Surrogate-model predictions

h-BN in P63/mmc, no. 194, Sn–O defect pair (Sn_{B}–O_{N}) / ML-DFT-HSE06 / binding energy of the complex for O_{N}^• + Sn_{B}^× -> (O_{N}-Sn_{B})^• (energy cost of separating the pair) 1.42 eV
monoclinic Ga2O3, N–Cl defect pair (N_{i}–Cl_{O}) / ML-DFT-HSE06 (remark: shallow levels aren't counted) / trap level E_t − E_v (+2/+3) 0.74 eV
theta-Al2O3, Te–N defect pair (Te_{O}–N_{O}) / ML-estimated DFT-HSE06 / binding energy of the complex for N_{O}^× + Te_{O}^• -> (N_{O}-Te_{O})^• (energy cost of separating the pair) 1.81 eV
4H-SiC, Na–As defect pair (Na_{i}–As_{Si}) / ML-DFT-HSE06 / binding energy of the complex for Fermi energy at the conduction band edge (energy cost of separating the pair) 0.35 eV
polar orthorhombic HfO2, diffusion of the Br_{O}-V_{O} complex, charge state +1 / ML-predicted DFT-r2SCAN / migration barrier 3.21 eV
diamond-cubic Ge in Fd-3m, N on Ge's site next to interstitial Li / estimated DFT-HSE06 / binding energy of the complex for neutral pair from neutral constituents (energy cost of separating the pair) 1.35 eV
quartz (SiO2) in P3221, no. 154, Cr–Ge defect pair (Cr_{i}–Ge_{Si}) / surrogate DFT-HSE06 / binding energy of the complex for Ge_{Si}′ + Cr_{i}′ -> (Ge_{Si}-Cr_{i})′′ (energy cost of separating the pair) 1.02 eV
HfZrO4 in Pc, C on Hf's site next to Si on Hf's site, an ordered alloy / ML-DFT-HSE06 / binding energy of the complex for C_{Hf}^• + Si_{Hf}^• -> (C_{Hf}-Si_{Hf})^•• (energy cost of separating the pair) 1.09 eV
fluorite CaF2, In–B defect pair (In_{Ca}–B_{Ca}) / ML-estimated DFT-HSE06 / binding energy of the complex for neutral pair from neutral constituents (energy cost of separating the pair) 2.06 eV
bixbyite In2O3, Ni–S defect pair (Ni_{i}–S_{O}) / ML-estimated DFT-HSE06 / binding energy of the complex for S_{O}^× + Ni_{i}^•• -> (S_{O}-Ni_{i})^•• (energy cost of separating the pair) 0.24 eV
argutite (GeO2), O–C defect pair (O_{i}–C_{i}) / ML-DFT-HSE06 (remark: shallow levels aren't counted) / trap level E_t − E_v (0/+2) 2.27 eV
hexagonal La2O3 in P-3m1, no. 164, N–Zr defect pair (N_{i}–Zr_{La}) / surrogate DFT-HSE06 (remark: shallow levels aren't counted) / trap level E_t − E_v (−1/0) 4.82 eV
zircon-type ZrSiO4, interstitial vanadium diffusion, charge state +3 / ML-DFT-r2SCAN / migration barrier 0.62 eV
beta-Si3N4, Ta–Li defect pair (Ta_{Si}–Li_{Si}) / surrogate DFT-HSE06 (remark: shallow levels aren't counted) / trap level E_t − E_v (0/+1) 0.3 eV
Si, vanadium interstitial next to a Bi substitutional / ML-DFT-HSE06 / binding energy of the complex for Fermi energy at the conduction band edge (energy cost of separating the pair) 0.55 eV
monoclinic ZrO2 in P21/c, Cu on Zr's site next to a vacancy of Zr / ML-DFT-HSE06 (remark: shallow levels aren't counted) / trap level E_t − E_v (−3/−2) 2.18 eV
GaN (gallium nitride), Li–I defect pair (Li_{Ga}–I_{N}) / ML-predicted DFT-HSE06 / binding energy of the complex for Fermi energy at mid-gap (energy cost of separating the pair) 3.17 eV
bixbyite Y2O3, diffusion of the Si_{O}-V_{O} complex, charge state +2 / ML-predicted DFT-r2SCAN / migration barrier 2.17 eV
2H-WSe2 in P63/mmc, interstitial Li next to interstitial Mn / surrogate DFT-HSE06 (remark: shallow levels aren't counted) / trap level E_t − E_v (0/+1) 1.32 eV
GaAs in F-43m, W migration by the interstitial mechanism, zinc-blende, charge 0 / estimated DFT-HSE06 / migration barrier 1.31 eV
monoclinic InGaZnO4 (indium gallium zinc oxide) in P2/m, no. 10, O–La defect pair (O_{i}–La_{Ga}), an ordered alloy / ML-DFT-HSE06 (remark: shallow levels aren't counted) / trap depth E_c − E_t (0/+1) 2.13 eV
orthorhombic Si2N2O, interstitial Sn diffusion, charge state 0 / surrogate DFT-HSE06 / migration barrier 0.86 eV
2H-WS2 in P63/mmc, As on W's site next to Cl on S's site / estimated DFT-HSE06 / binding energy of the complex for Fermi energy at mid-gap (energy cost of separating the pair) 0.89 eV
wurtzite AlN in P63mc, K on Al's site next to a vacancy of Al / surrogate DFT-HSE06 (remark: shallow levels aren't counted) / trap level E_t − E_v (−2/−1) 2.59 eV